A fitted model's guesses for materials that may not exist (not first-principles results).

[ML-HSE06] amorphous Ge9As25Te66 (at.%) (remark: a learned potential made the glass): estimated gap without tail states = 1.32 eV
[ML-r2SCANh] monoclinic BaV6O16 (Cm, monoclinic) (remark: without LO-TO splitting): top optical phonon = 1071 cm-1
[ML-r2SCAN+rVV10 with HSE06 band edges] IrAs3 (100) [Im-3] on top of Ba2BiSbO6 (01-12) [R-3]: valence offset (film less substrate) = 1.73 eV
[an ML model of a dielectric-dependent hybrid + spin-orbit coupling] β-Ga2O3/β-Al1.25In0.5Ga0.25O3 interface (substrate: β-Al0.25Ga1.75O3(001)) (remark: this method failed a lab check): hole barrier from the first layer into the second = 0.07 eV
[ML-r²SCAN] rhombohedral Ba3GeO4 (R3m, rhombohedral): electronic permittivity = 4.20
[ML-r2SCAN+rVV10 with HSE06 band edges] Cu (111)/CaTiO3 (001): electron barrier = 0.26 eV
[ML-r2SCAN+rVV10] triclinic S17H18O3 (P-1, triclinic): mean electron mass = 5.5 m_e
[ML-r²SCAN] orthorhombic Pa2Sc (Pnma, orthorhombic), Sc and Pa on each other's sites, charge: 0: energy to exchange two nearby atoms = 0.08 eV
[ML-HSE06] tetragonal Bi6O8Se (P4/mmm, tetragonal), Se_i (remark: further charges may be stable): transition level above valence band (+1/0) = 0.86 eV
[ML-r2SCAN+U] monoclinic Cr(BF4)F2 (P2_1/m, monoclinic) (remark: without LO-TO splitting): top optical phonon = 1135 cm-1
[ML-r2SCAN+rVV10 with HSE06 band edges] P-4m2 InGaP2(112) [zincblende (110)] on I4/mmm Ba2ZrO4(001), fit 2: valence offset (film less substrate) = 1.65 eV
[an ML model of the study of adsorption in HSE06 (starting from r2SCAN's structures)] monoclinic As2NTi2 (P2_1/c, monoclinic), (001) slab: adsorption energy of Cl by HSE06 = -0.34 eV
[ML-r²SCAN] tetragonal Ca8Cr3AlO16 (I-42m, tetragonal): plasma frequency = 0.57 eV
[ML-r2SCAN+rVV10] W (110)/MoO2 (100) (remark: this method failed a lab check): work of separation = 2.75 J/m²
[ML-r²SCAN] S in Al at 700 K: free energy of segregation to grain boundaries = -1.04 eV
[ML-r²SCAN] orthorhombic MoPtCo (Pnma, orthorhombic): plasma frequency = 3.07 eV